Estimates for ideal, clean interfaces

Sr4P2O(001) covered by Ca3PN(100)
functional: ML-r²SCAN+rVV10
work of separation: 1.01 J/m²

P213 PdGa(100) on Fm-3m BaO(100)
functional: ML-r²SCAN+rVV10
remark: this method failed a lab check: work of separation
work of separation: 0.89 J/m²

Ir3Si(001) covered by V3Si(100)
functional: ML-r²SCAN+rVV10
work of separation: 5.76 J/m²

Y(0001) on top of TaSi2(10−11) (C40 type)
functional: ML-r²SCAN+rVV10
remark: this method has passed no lab check, and failed one on pairs that react
work of separation: 3.05 J/m²

P63/mmc Li3P(0001) on Pnma ThS2(001)
functional: ML-r²SCAN+rVV10
work of separation: 1.21 J/m²

CdTe(100) covered by Rh(111)
functional: ML-r²SCAN+rVV10
remark: this method failed a lab check: work of separation
work of separation: 1.86 J/m²

ScSb(100) covered by W2B(211)
functional: ML-r²SCAN+rVV10
work of separation: 2.64 J/m²

Cmcm ScGe2(010) on I4/m Nb5Se4(110)
functional: ML-r²SCAN+rVV10
work of separation: 1.47 J/m²

Pb(001) on O-ended PtCoO2(0001) (delafossite structure)
functional: ML-r²SCAN+rVV10
remark: this method has passed no lab check, and failed one on pairs that react
work of separation: 2.27 J/m²

Th3N4(0001) covered by LiPb(11-20)
functional: ML-r²SCAN+rVV10
remark: this method failed a lab check: work of separation
work of separation: 0.98 J/m²

Ru(10-10) covered by Tl(0001)
functional: ML-r²SCAN+rVV10
work of separation: 2.56 J/m²

Rh(100) covered by PtSi(011)
functional: ML-r²SCAN+rVV10
work of separation: 4.24 J/m²

NdSe(100) covered by NbRh3(100)
functional: ML-r²SCAN+rVV10
work of separation: 2.78 J/m²

K(110) on top of B-ended ZrB2(0001) (aluminium diboride type)
functional: ML-r²SCAN+rVV10
remark: this method has passed no lab check, and failed one on pairs that react
work of separation: 2.07 J/m²

Ta3Al2C(100) covered by ZrRu(100)
functional: ML-r²SCAN+rVV10
work of separation: 5.74 J/m²

V2MoO8(010) covered by CoGe(001)
functional: ML-r²SCAN+rVV10
remark: this method failed a lab check: work of separation
work of separation: 2.12 J/m²

MgH2(110) covered by Ti3SiC2(10-12)
functional: ML-r²SCAN+rVV10
remark: this method failed a lab check: work of separation
work of separation: 1.68 J/m²

Pnma CoB(210) on P-4m2 AlGaAs2(100) [zincblende (110)]
functional: ML-r²SCAN+rVV10
remark: this method failed a lab check: work of separation
work of separation: 1.91 J/m²

Pd3B(010) covered by Zr(0001)
functional: ML-r²SCAN+rVV10
work of separation: 4.23 J/m²

Fm-3m Pt(100) on Pnnm FeSe2(001)
functional: ML-r²SCAN+rVV10
remark: this method failed a lab check: work of separation
work of separation: 2.71 J/m²

HoTl(110) covered by SrPd2(110)
functional: ML-r²SCAN+rVV10
work of separation: 2.65 J/m²

Nb5Ge3(110) covered by Nb3Te(110)
functional: ML-r²SCAN+rVV10
work of separation: 4.85 J/m²

Ag3Sn(001) covered by RuO2(110)
functional: ML-r²SCAN+rVV10
work of separation: 1.49 J/m²

P4/nmm InBi(102) on I-42d CuGaS2(101)
functional: ML-r²SCAN+rVV10
remark: this method failed a lab check: work of separation
work of separation: 0.48 J/m²